Estimates for ideal, clean interfaces

{"formula": "body-centered cubic Mo (100)/hexagonal C (0001) interface", "xc": "ML-r2SCAN+rVV10", "work of separation W_sep [J m⁻²]": 1.65}
{"formula": "cubic Ca (110)/hexagonal Mg (0001) interface", "xc": "ML-r2SCAN+rVV10", "work of separation W_sep [J m⁻²]": 1.13}
{"formula": "orthorhombic ThSe2 (100)/cubic KBr (100) interface", "xc": "ML-r2SCAN+rVV10", "work of separation W_sep [J m⁻²]": 0.18}
{"formula": "antifluorite Rh2P (110)/cubic Cu3VS4 (110) interface", "xc": "ML-r2SCAN+rVV10", "remark": "this method failed a lab check: work of separation", "work of separation W_sep [J m⁻²]": 1.42}
{"formula": "tetragonal SrNb4O6 (001)/tetragonal Mo2N (100) interface", "xc": "ML-r2SCAN+rVV10", "work of separation W_sep [J m⁻²]": 2.43}
{"formula": "Ibam Ti6Ge5(010) on Pa-3 SrN2O6(110)", "xc": "ML-r2SCAN+rVV10", "remark": "this method failed a lab check: work of separation", "work of separation W_sep [J m⁻²]": 2.97}
{"formula": "orthorhombic Ti3B4 (001)/tetragonal PdS (101) interface", "xc": "ML-r2SCAN+rVV10", "remark": "this method failed a lab check: work of separation", "work of separation W_sep [J m⁻²]": 3.27}
{"formula": "I4/m Hf5Te4(110) on I-42d AgInTe2(110)", "xc": "ML-r2SCAN+rVV10", "remark": "this method failed a lab check: work of separation", "work of separation W_sep [J m⁻²]": 0.7}
{"formula": "trigonal Ta2C (10-10)/cubic V3Ge (100) interface", "xc": "ML-r2SCAN+rVV10", "work of separation W_sep [J m⁻²]": 5.63}
{"formula": "Im-3m Mo(111) on P-3m1 ThCu2P2(10-11)", "xc": "ML-r2SCAN+rVV10", "remark": "this method failed a lab check: work of separation", "work of separation W_sep [J m⁻²]": 2.84}
{"formula": "rhombohedral Sb2Te3 (0001)/cubic Cs2PbCl6 (111) interface", "xc": "ML-r2SCAN+rVV10", "work of separation W_sep [J m⁻²]": 0.24}
{"formula": "cubic Pd3Sn (110)/β-Mn-type Mo3Al2C (110) interface", "xc": "ML-r2SCAN+rVV10", "work of separation W_sep [J m⁻²]": 4.17}
{"formula": "P42/mnm TaO2(110) on Pnma IrGe(011)", "xc": "ML-r2SCAN+rVV10", "work of separation W_sep [J m⁻²]": 1.37}
{"formula": "Zr (0001)/anti-anatase-structured Mo2N (101) interface", "xc": "ML-r2SCAN+rVV10", "remark": "this method has passed no lab check, and failed one on pairs that react", "work of separation W_sep [J m⁻²]": 4.76}
{"formula": "bcc Cr (110)/cubic HfC (100) interface", "xc": "ML-r2SCAN+rVV10", "work of separation W_sep [J m⁻²]": 3.18}
{"formula": "monoclinic Lu2WO6 (001)/B3 AlSb (110) interface", "xc": "ML-r2SCAN+rVV10", "work of separation W_sep [J m⁻²]": 0.82}
{"formula": "Cu3Au-type NbIr3 (100)/tetragonal ZrSiS (001) interface", "xc": "ML-r2SCAN+rVV10", "work of separation W_sep [J m⁻²]": 2.64}
{"formula": "D03 LaMg3 (100)/B2 HoHg (100) interface", "xc": "ML-r2SCAN+rVV10", "work of separation W_sep [J m⁻²]": 2.36}
{"formula": "P-62m Pd2Si(10-10) on P2/c YTaO4(11-1)", "xc": "ML-r2SCAN+rVV10", "remark": "this method failed a lab check: work of separation", "work of separation W_sep [J m⁻²]": 1.09}
{"formula": "Pd (111)/anti-CdI2-structured Nb2C (01−11) interface", "xc": "ML-r2SCAN+rVV10", "remark": "this method has passed no lab check, and failed one on pairs that react", "work of separation W_sep [J m⁻²]": 4.26}
{"formula": "trirutile MgSb2O6 (001)/rhombohedral AgScO2 (01-12) interface", "xc": "ML-r2SCAN+rVV10", "work of separation W_sep [J m⁻²]": 1.82}
{"formula": "L12 ScRh3 (100)/tetragonal Si3Ge (110) [diamond structure (100)] interface", "xc": "ML-r2SCAN+rVV10", "remark": "this method failed a lab check: work of separation", "work of separation W_sep [J m⁻²]": 5.08}
{"formula": "F-43m SiC(110) on Fd-3m ZnRh2O4(110)", "xc": "ML-r2SCAN+rVV10", "work of separation W_sep [J m⁻²]": 3.54}
{"formula": "cubic perovskite RbGeI3 (100)/cubic CoCr2O4 (100) interface", "xc": "ML-r2SCAN+rVV10", "work of separation W_sep [J m⁻²]": 1.02}
{"formula": "orthorhombic YGe (111)/cubic OsSi (110) interface", "xc": "ML-r2SCAN+rVV10", "remark": "this method failed a lab check: work of separation", "work of separation W_sep [J m⁻²]": 2.87}
{"formula": "I4/mcm CoSn2(110) on Ccce AuSn4(010)", "xc": "ML-r2SCAN+rVV10", "work of separation W_sep [J m⁻²]": 1.2}
{"formula": "cementite-type Cr3C (001)/orthorhombic NiSi (011) interface", "xc": "ML-r2SCAN+rVV10", "work of separation W_sep [J m⁻²]": 5.05}
{"formula": "orthorhombic Na2PtO2 (001)/rhombohedral BaNiF6 (11-20) interface", "xc": "ML-r2SCAN+rVV10", "work of separation W_sep [J m⁻²]": 1.69}
{"formula": "face-centered cubic Pt (111)/cubic LuPd (110) interface", "xc": "ML-r2SCAN+rVV10", "work of separation W_sep [J m⁻²]": 4.4}
{"formula": "hexagonal WC (10-10)/orthorhombic BiTi8O7 (010) interface", "xc": "ML-r2SCAN+rVV10", "work of separation W_sep [J m⁻²]": 2.82}
{"formula": "cubic YMg (100)/cubic Xe (100) interface", "xc": "ML-r2SCAN+rVV10", "remark": "this method failed a lab check: work of separation", "work of separation W_sep [J m⁻²]": 0.19}
{"formula": "Pm-3m LaMg(110) on R-3m RbLaSe2(10-14)", "xc": "ML-r2SCAN+rVV10", "remark": "this method failed a lab check: work of separation", "work of separation W_sep [J m⁻²]": 0.67}